Estimated by a model fitted to DFT

{"formula": "rhombohedral lanthanum aluminum oxide (LaAlO3)", "sg": "R-3c", "case": "diffusion of interstitial vanadium, rhombohedral, 5+ charge state", "xc": "ML-r2SCAN", "migration barrier [eV]": 2.56}
{"formula": "zircon (ZrSiO4)", "case": "Ti incorporated on the Zr sublattice next to Lu incorporated on the Si sublattice", "xc": "surrogate HSE06", "complex binding energy for (Lu_Si–Ti_Zr)^•• from Lu_Si^• + Ti_Zr^• (energy cost of separating the pair) [eV]": 0.6}